Calculated results with some random noise added

We ran approximate r²SCAN on diffusion of interstitial manganese in polar orthorhombic hafnium dioxide (q=0, unpaired electrons: 1) (remark: If the spin changes on the way, to 3 unpaired electrons, the barrier in r2SCAN could be as low as 1.61 eV; If the spin changes on the way, to 3 unpaired electrons, the barrier in HSE06 could be as low as 1.47 eV) and found that its [0 0 1] migration barrier is 1.79 eV.
When the vacancy next to an interstitial hydrogen atom in germanium-I is calculated with approximate HSE, the (−/2−) defect level above the top of the valence band is 0.5 eV.
When diffusion of interstitial palladium in bulk 2H-tungsten diselenide (q=0) is calculated with approximate r²SCAN, the migration energy in the (0 0 1) plane is 0.87 eV.
We ran approximate HSE on In on Si's site next to interstitial F in diamond cubic Si (Fd-3m) and found that its pairing energy (energy released on pairing) for neutral defects is 1.8 eV.
We ran approximate HSE on lanthanum incorporated on the hafnium sublattice next to lanthanum incorporated on the hafnium sublattice in hafnon (hafnium orthosilicate) and found that its (+/0) defect level above the top of the valence band is 0.62 eV.
When nitrogen incorporated on the oxygen sublattice next to silicon incorporated on the lanthanum sublattice in hexagonal lanthanum(III) oxide is calculated with approximate HSE, the (3+/2+) defect level above the top of the valence band is 1.22 eV.
When Al on Si's site next to N on O's site in Si2N2O (Cmc21) is calculated with approximate HSE, the (−/2−) defect level above the top of the valence band is 4.11 eV.
When Sn on Ga's site next to a vacancy of O in beta-Ga2O3 (C2/m) is calculated with approximate HSE (remark: Sn_Ga–v_O(+3) has rearranged away from the named sites), the pairing energy (energy released on pairing) for (Sn_{Ga}-V_{O})••• formed from Sn_{Ga}• + V_{O}•• is -0.62 eV.